Surrogate-model predictions

Compound; Functional; Remark; Work of separation W_sep [J/m²]
P6422 TaSi2(10-11) on Pm-3m HoTl(100); ML-predicted r2SCAN+rVV10; -; 3.2
C2/c Pd5B2(100) with a P6_3/mmc La(0001) overlayer; ML-predicted r2SCAN+rVV10; -; 3.4
Pm-3m CsAu(110) with a C2/m Ni3Sn4(001) overlayer; ML-predicted r2SCAN+rVV10; this method failed a lab check: work of separation; 0.9
Pm-3m CsPbCl3(100) with a Pm-3m YZn(100) overlayer; ML-predicted r2SCAN+rVV10; this method failed a lab check: work of separation; 1.7
Mo(110) in contact with KCl(110); ML-predicted r2SCAN+rVV10; this method failed a lab check: a work of adhesion's change between two substrates; 0.6
Pbcn W2C(010) on I4/mcm Nb5Si3(110); ML-predicted r2SCAN+rVV10; -; 5.9
Bi(0001) in contact with Al-terminated Ti2AlC(0001); ML-predicted r2SCAN+rVV10; this method has passed no lab check, and failed one on pairs that react; 0.8
Pm-3m HoRh(111) with a Fm-3m Pb(111) overlayer; ML-predicted r2SCAN+rVV10; -; 2.2
Cmcm HfGe2(010) with a P6/mmm NbB2(0001) overlayer; ML-predicted r2SCAN+rVV10; -; 4.5
F-43m ZnSe(100) with a Fd-3m ZrW2(100) overlayer; ML-predicted r2SCAN+rVV10; this method failed a lab check: work of separation; 3.4
Pm-3m VTc(110) with an I4/mcm Nb5Si3(110) overlayer; ML-predicted r2SCAN+rVV10; -; 5
C2/m NbAs2(001) with a P-3m1 NiTe2(0001) overlayer; ML-predicted r2SCAN+rVV10; -; 1.6
R-3m LiPb(10-11) on Fd-3m ScNi2(100); ML-predicted r2SCAN+rVV10; -; 2.2
Pnma ScAlO3(001) with a P2/c YTaO4(010) overlayer; ML-predicted r2SCAN+rVV10; -; 1.6
I4_1/amd TbAsO4(110) with a Pmn2_1 Cu2HgSiSe4(110) overlayer; ML-predicted r2SCAN+rVV10; -; 0.5
R3c LiTaO3(11-20) with a P4_2/mnm MgF2(100) overlayer; ML-predicted r2SCAN+rVV10; -; 2.1
P6/mmm ThNi2(10-11) on Fm-3m Au(111); ML-predicted r2SCAN+rVV10; -; 2.9
R-3m Y2C(10-14) on Fm-3m K2S(110); ML-predicted r2SCAN+rVV10; this method failed a lab check: work of separation; 0.8
P6_3mc AlN(10-10) with a Fd-3m MgRh2O4(111) overlayer; ML-predicted r2SCAN+rVV10; -; 2.6
Fm-3m Co(110) with a Fm-3m VN(100) overlayer; ML-predicted r2SCAN+rVV10; -; 3.1
Fm-3m Ir(111) with a Pm-3m CuAu3(111) overlayer; ML-predicted r2SCAN+rVV10; -; 3.3
Cr(110) in contact with YTaO4(010); ML-predicted r2SCAN+rVV10; this method failed a lab check: a work of adhesion's change between two substrates; 1.5
P6_422 TaSi2(0001) with an Im-3m Nb(100) overlayer; ML-predicted r2SCAN+rVV10; -; 4.4
Fm-3m Pt(111) with a Pnma HfSi(001) overlayer; ML-predicted r2SCAN+rVV10; -; 4.9
C2/m HgCdO2(100) with a P-62m Pd2Ge(10-10) overlayer; ML-predicted r2SCAN+rVV10; this method failed a lab check: work of separation; 1.8
I4/mcm CoSn2(110) with a Fm-3m LuS(100) overlayer; ML-predicted r2SCAN+rVV10; -; 1.5
R-3m RbSmO2(0001) with a P6_3/mmc InSe(0001) overlayer; ML-predicted r2SCAN+rVV10; -; 0.3
R-3m PdCoO2(0001) on Pm-3m NdHg(100); ML-predicted r2SCAN+rVV10; -; 5.1
I-43d Cu15Si4(100) with a Pm-3n W(100) overlayer; ML-predicted r2SCAN+rVV10; -; 4.4
Ima2 Ca2Al2O5(010) with a Pm-3m YbHg(110) overlayer; ML-predicted r2SCAN+rVV10; this method failed a lab check: work of separation; 1.8
Pm-3m LuMg(111) with a P4/mmm FePd(101) overlayer; ML-predicted r2SCAN+rVV10; -; 3.5
Fddd TiSi2(111) with a Fm-3m Pt(100) overlayer; ML-predicted r2SCAN+rVV10; -; 4.8